# ML estimates for possibly hypothetical materials (not simulated directly)

According to ML-r2SCAN meta-GGA, YMg2Zn in F-43m, no. 216 has an imaginary part of the dielectric constant due to interband transitions at 0.75 eV of 11.0.

According to ML-r2SCAN shifted to the HSE06 gap, BeSr3Ti4O12 in I4mm, no. 107 has a refractive index for 589 nm light polarised parallel to the c-axis of 2.26.